{"formula": "tantalum lead bismuth oxide glass (Pb/(Ta+Pb+Bi) = 0.26, Bi/(Ta+Pb+Bi) = 0.09)", "xc": "ML-r2SCAN with HSE06's shift", "remark": "a learned potential made the glass; this method failed a lab check", "estimated Tauc gap [eV]": 4.17}
{"formula": "Sb–Te–S glass (32 at.% Sb, 40 at.% Te and 28 at.% S)", "xc": "ML-r2SCAN with HSE06's shift", "remark": "a learned potential made the glass; this method failed a lab check", "estimated Tauc gap [eV]": 0.81}
{"formula": "strontium aluminum potassium oxide glass (Al/(Sr+Al+K) = 0.38, K/(Sr+Al+K) = 0.17)", "xc": "ML-r2SCAN with HSE06's shift", "remark": "a learned potential made the glass; this method failed a lab check", "estimated Tauc gap [eV]": 4.44}
{"formula": "Zn–In–Se–S glass (34 at.% Zn, 11 at.% In, 30 at.% Se and 25 at.% S)", "xc": "ML-r2SCAN with HSE06's shift", "remark": "a learned potential made the glass; this method failed a lab check", "estimated Tauc gap [eV]": 1.89}
{"formula": "Ga–Si–Sb–Te glass (9 at.% Ga, 40 at.% Si, 8 at.% Sb and 43 at.% Te)", "xc": "ML-r2SCAN with HSE06's shift", "remark": "a learned potential made the glass; this method failed a lab check", "estimated Tauc gap [eV]": 0.91}
{"formula": "zirconium lanthanum hafnium oxide glass (La/(Zr+La+Hf) = 0.26, Hf/(Zr+La+Hf) = 0.15)", "xc": "ML-r2SCAN with HSE06's shift", "remark": "a learned potential made the glass; this method failed a lab check", "estimated Tauc gap [eV]": 5.21}
{"formula": "Ti-Zr-O glass (cation ratio Ti:Zr = 86:14)", "xc": "ML-r2SCAN with HSE06's shift", "remark": "a learned potential made the glass; this method failed a lab check", "estimated Tauc gap [eV]": 4.04}
{"formula": "hafnium silicon sodium oxide glass (Si/(Hf+Si+Na) = 0.3, Na/(Hf+Si+Na) = 0.04)", "xc": "ML-r2SCAN with HSE06's shift", "remark": "a learned potential made the glass; this method failed a lab check", "estimated Tauc gap [eV]": 5.77}
{"formula": "Sn–Ag–As glass (61 at.% Sn, 12 at.% Ag and 27 at.% As)", "xc": "ML-r2SCAN with HSE06's shift", "remark": "a learned potential made the glass; this method failed a lab check", "estimated Tauc gap [eV]": 0.27}
{"formula": "amorphous Hf51B34Si15 oxide", "xc": "ML-r2SCAN with HSE06's shift", "remark": "a learned potential made the glass; this method failed a lab check", "estimated Tauc gap [eV]": 5.91}
{"formula": "amorphous Ge34Sb22Se44", "xc": "ML-r2SCAN with HSE06's shift", "remark": "a learned potential made the glass; this method failed a lab check", "estimated Tauc gap [eV]": 0.67}
{"formula": "amorphous Ge73Ni27 oxide", "xc": "ML-r2SCAN with HSE06's shift", "remark": "a learned potential made the glass; this method failed a lab check", "estimated Tauc gap [eV]": 4.25}
{"formula": "Ge–Te–Se glass (22 at.% Ge, 62 at.% Te and 16 at.% Se)", "xc": "ML-r2SCAN with HSE06's shift", "remark": "a learned potential made the glass; this method failed a lab check", "estimated Tauc gap [eV]": 0.70}
{"formula": "Ge–Sb–Te glass (30 at.% Ge, 37 at.% Sb and 33 at.% Te)", "xc": "ML-r2SCAN with HSE06's shift", "remark": "a learned potential made the glass; this method failed a lab check", "estimated Tauc gap [eV]": 0.27}
{"formula": "tungsten hafnium aluminum silicon oxide glass (Hf/(W+Hf+Al+Si) = 0.26, Al/(W+Hf+Al+Si) = 0.16, Si/(W+Hf+Al+Si) = 0.06)", "xc": "ML-r2SCAN with HSE06's shift", "remark": "a learned potential made the glass; this method failed a lab check", "estimated Tauc gap [eV]": 4.26}
{"formula": "HfLuON glass (32.2 at.% Hf, 5.2 at.% Lu, 43.2 at.% O and 19.4 at.% N)", "xc": "ML-r2SCAN with HSE06's shift", "remark": "a learned potential made the glass; this method failed a lab check", "estimated Tauc gap [eV]": 3.62}
{"formula": "amorphous Zr64Pd36 oxynitride with 24% N", "xc": "ML-r2SCAN with HSE06's shift", "remark": "a learned potential made the glass; this method failed a lab check", "estimated Tauc gap [eV]": 3.03}
{"formula": "amorphous Sr88N12 oxide", "xc": "ML-r2SCAN with HSE06's shift", "remark": "a learned potential made the glass; this method failed a lab check", "estimated Tauc gap [eV]": 3.39}
{"formula": "boron silicon zinc oxide glass (Si/(B+Si+Zn) = 0.35, Zn/(B+Si+Zn) = 0.14)", "xc": "ML-r2SCAN with HSE06's shift", "remark": "a learned potential made the glass; this method failed a lab check", "estimated Tauc gap [eV]": 6.07}
{"formula": "lanthanum zirconium silicon oxide glass (Zr/(La+Zr+Si) = 0.28, Si/(La+Zr+Si) = 0.13)", "xc": "ML-r2SCAN with HSE06's shift", "remark": "a learned potential made the glass; this method failed a lab check", "estimated Tauc gap [eV]": 5.33}
{"formula": "boron aluminum oxide glass (B₀.₆₆Al₀.₃₄O₁.₅)", "xc": "ML-r2SCAN with HSE06's shift", "remark": "a learned potential made the glass; this method failed a lab check", "estimated Tauc gap [eV]": 7.12}
{"formula": "silicon aluminum oxide glass (Al/(Si+Al) = 0.5)", "xc": "ML-r2SCAN with HSE06's shift", "remark": "a learned potential made the glass; this method failed a lab check", "estimated Tauc gap [eV]": 6.28}
{"formula": "tin aluminum tungsten oxide glass (Al/(Sn+Al+W) = 0.21, W/(Sn+Al+W) = 0.1)", "xc": "ML-r2SCAN with HSE06's shift", "remark": "a learned potential made the glass; this method failed a lab check", "estimated Tauc gap [eV]": 3.16}
{"formula": "Ti-Zr-O glass (cation ratio Ti:Zr = 82:18)", "xc": "ML-r2SCAN with HSE06's shift", "remark": "a learned potential made the glass; this method failed a lab check", "estimated Tauc gap [eV]": 4.05}